1. Nd2Mg2S7 [P2/m]: ML-DFT (r2SCAN) (remark: 4f levels left out) non-SOC r2SCAN band gap 1.30 eV
2. monoclinic Ba2CaMgTm2F14 [C2/c, #15]: ML-r²SCAN+U me* (DOS) 0.56 m₀
3. tetragonal K2(N3)Sb [P4/mbm, #127]: ML-r²SCAN shifted to the HSE06 gap+SOC optical anisotropy Δn in the long-wavelength limit 0.42
4. Ca2PF [Pmmn]: ML-r²SCAN+SOC valence-band spin-splitting coefficient α 0.0000 eV Å
5. monoclinic Nd2TaSiSb3Pd4 [Cm, #8]: ML-DFT (r2SCAN) longitudinal wave speed cL 4.22 km s⁻¹
6. tetragonal vanadium platinum silicide (V5Pt4Si) [P4/mmm, #123]: ML-DFT (r2SCAN) atomisation energy per atom including spin-orbit effects 5.47 eV/atom
7. orthorhombic HfTi2ZnAs2Ru3 [Amm2, #38]: ML-DFT (r2SCAN) DOS(EF) 0.473 per eV per atom
8. monoclinic zirconium manganese copper arsenide (ZrMn3CuAs3) [P2, #3], (201)-oriented surface: ML-DFT (r2SCAN) mean tensile surface stress (τ11 + τ22)/2 1.22 N/m